Estimates for ideal, clean interfaces

Formula	Functional	Remark	Work of separation [J m⁻²]
TiC(100)/Fe3Al2Si4(010) junction	ML-r2SCAN+rVV10	-	2.29
Fm-3m LaTe(100) on F-43m CdTe(100)	ML-r2SCAN+rVV10	this method failed a lab check: work of separation	1
P-3m1 Sb2Te(0001) on C2/c GdNbO4(010)	ML-r2SCAN+rVV10	this method failed a lab check: work of separation	0.25
Cmc21 MoP2(010) on Pbcn W2C(111)	ML-r2SCAN+rVV10	-	3.45
Fd-3m LaRh2(100) on R-3m Sb2Te3(0001)	ML-r2SCAN+rVV10	this method failed a lab check: work of separation	1.81
P63/mmc Cr2AlC(0001) on Pm-3n Nb3Te(111)	ML-r2SCAN+rVV10	-	4.05
Gd2BiO2(001)/WC(10-10) junction	ML-r2SCAN+rVV10	-	3.34
YB4(110)/LaH2(111) junction	ML-r2SCAN+rVV10	-	3.15
Ti6O(10-10)/Ti(0001) junction	ML-r2SCAN+rVV10	-	4.1
NiS(11-20)/hexagonal NbN(10-11) junction	ML-r2SCAN+rVV10	-	2.8
AlGaN2(010) [wurtzite (10-10)]/LiCl(100) junction	ML-r2SCAN+rVV10	-	0.78
AlAs(100)/LaSeF(10-10) junction	ML-r2SCAN+rVV10	-	1.16